These calculated values have been blurred a little, so none is exact

approximate HSE06 gives the As_C-C_i pair in diamond a E_B (neutral) of 4.83 eV.
approximate HSE06 gives a nearest-neighbor pair of an O_i interstitial and a Sc_Si substitution in 4H-SiC a binding energy (Fermi level at the conduction band's bottom) of -0.14 eV.
approximate HSE06 predicts that a vacancy on the Al sublattice paired with substitutional Cl on the O site at nearest-neighbour distance in α-Al2O3 (remark: Cl_O–v_Al can rearrange into a lower defect; v_Al can rearrange into a lower defect) has a binding energy for all-neutral constituents of 9.17 eV.
approximate HSE06 predicts that Ge on Si's site next to interstitial Ni in silicon (remark: Ge_Si–Ni_i(0) is lower with its parts further apart) has a binding energy in the neutral charge state of -0.25 eV.
approximate HSE06 predicts that the nearest-neighbour configuration of the Ge monovacancy and the C_Ge substitutional defect in diamond-cubic Ge [Fd-3m] has a neutral binding energy of 0.39 eV.
approximate HSE06 gives a vacancy left by a missing In atom immediately neighbouring substitutional Mg on the Zn site in InGaZnO4 [P2/m] (an ordered alloy) (remark: Mg_Zn–v_In(-3) can rearrange into a lower defect; Mg_Zn–v_In can rearrange into a lower defect) a stabilization energy of the pair in Mg_Zn(0) + v_In(-3) → Mg_Zn–v_In(-3) of 0.05 eV.
approximate HSE06 gives Sc in place of one Zr atom paired with interstitial H in monoclinic ZrO2 [P21/c] a pair binding energy at total charge +1 of 0.31 eV.
approximate HSE06 predicts that La on Zr's site next to Ta on Hf's site in HfZrO4 [Pc] (an ordered alloy) has a fixed-charge binding energy (q = -1) of 0.35 eV.